Rough figures, taken from calculations and perturbed at random.

With approximate HSE06, the E_bind (energy cost of separating the pair) for n-type limit, EF = Ec for a Zr atom occupying an In lattice site complexed with a F atom occupying an O lattice site (ZrIn–FO) in cubic In₂O₃ is about -1.0 eV.
This section concerns Mg on Zr's site next to interstitial H in monoclinic ZrO2 (P21/c) (remark: the host may rearrange around Mg_Zr–H_i(+1)), whose E_bind (energy cost of separating the pair) for (Mg_Zr–Hᵢ)⁺ formed from Mg_Zr⁰ + Hᵢ⁺ in approximate r2SCAN is about 0.6 eV.
Based on approximate PBE0, the E_bind (energy cost of separating the pair) for (C_O–Ta_Hf)⁻ formed from C_O²⁻ + Ta_Hf⁺ for C on O's site next to Ta on Hf's site in HfZrO4 (Pc, an ordered alloy) is estimated at 1.3 eV.
Within approximate r2SCAN, the E_bind (energy cost of separating the pair) for (O_P–Zn_In)⁰ formed from O_P⁺ + Zn_In⁻ for O on P's site next to Zn on In's site in zinc-blende InP (F-43m) comes to about 0.56 eV.
